Rough figures, taken from calculations and perturbed at random.

Next is the Si1−xGex (x = 0.96875)/Si1−xGex (x = 0.84375) interface grown on Si0.03125Ge0.96875(001), where approximate HSE06 + SOC puts the hole barrier from the first layer into the second at about -0.06 eV.
For the KTaxNb1−xO3 (x = 0.5)/LaGaO3 interface grown on SrTiO3(001), the hole barrier from the first layer into the second at the approximate dielectric-dependent hybrid + SOC level of theory is 0.0 eV.
Our approximate HSE06 + SOC estimate of the hole barrier from the first layer into the second for InP0.6875Sb0.3125/GaSb on GaSb(001) is -0.46 eV.
Within approximate HSE06 + SOC, the hole barrier from the first layer into the second for the In0.0625Ga0.9375As0.8125P0.1875/GaAs interface grown on GaAs(001) comes to 0.09 eV.
The approximate HSE06 + SOC hole barrier from the first layer into the second for Si/Si0.78125Ge0.1875Sn0.03125 on Si(110) is about -0.6 eV.
As for the InxAl1−xAs (x = 0.1875)/In0.75Ga0.25As0.9375P0.0625 interface grown on InP(001), the hole barrier from the first layer into the second with approximate HSE06 + SOC comes out at about -0.37 eV.
With exchange and correlation described by approximate HSE06 + SOC, the hole barrier from the first layer into the second for GaAs0.8125P0.1875/In0.375Al0.0625Ga0.5625P on GaAs(001) is about 0.43 eV.
Estimated hole barrier from the first layer into the second for the AlAs1−xSbx (x = 0.5625)/InxGa1−xAs (x = 0.3125) interface grown on InP(001) (approximate HSE06 + SOC): about 0.0 eV.
At the approximate HSE06 + SOC level, the hole barrier from the first layer into the second for the AlxGa1−xP (x = 0.25)/GaAs1−xPx (x = 0.75) interface grown on Al0.3125Ga0.6875P(001) is about -0.48 eV.
Property: hole barrier from the first layer into the second; system: AlAs0.5625P0.4375/GaAs on GaAs(110); approximate HSE06 + SOC value: -0.80 eV.
In this work, the hole barrier from the first layer into the second for CdS0.125Se0.875/Cd0.0625Mg0.9375Se0.75Te0.25 on CdS0.125Se0.875(001) at the approximate HSE06 + SOC level is 0.33 eV.
Modelling the ZnxCd1−xSe (x = 0.875)/ZnS1−xTex (x = 0.5) interface grown on GaAs(001) with approximate HSE06 + SOC, one finds that the hole barrier from the first layer into the second is about -0.4 eV.
